Surrogate-model predictions

[estimated r2SCAN+rVV10] Ni3Sn4(001) covered by CuAu(101): work of separation W_sep = 2.1 J/m^2
[estimated r2SCAN+rVV10] CaGa2As2(10-14) covered by YGe(001) (remark: this method failed a lab check: work of separation): work of separation W_sep = 1.18 J/m^2
[estimated r2SCAN+rVV10] Nb3Pt(110) covered by NdHg(110): work of separation W_sep = 2.96 J/m^2
[estimated r2SCAN+rVV10] Ba3GeO(010) covered by cobalt disulfide (100) (remark: this method failed a lab check: work of separation): work of separation W_sep = 1.18 J/m^2
[estimated r2SCAN+rVV10] MnPd(110) covered by LaPb3(111): work of separation W_sep = 2.05 J/m^2
[estimated r2SCAN+rVV10] rhenium(0001) on top of germanium dioxide (101) (rutile structure) (remark: this method failed a lab check: a work of adhesion's change between two substrates): work of separation W_sep = 2.2 J/m^2
[estimated r2SCAN+rVV10] silicon(111) covered by bismuth(01-12) (remark: this method failed a lab check: work of separation): work of separation W_sep = 1.82 J/m^2
[estimated r2SCAN+rVV10] RbTmO2(10-11) covered by hafnium diselenide (0001): work of separation W_sep = 0.32 J/m^2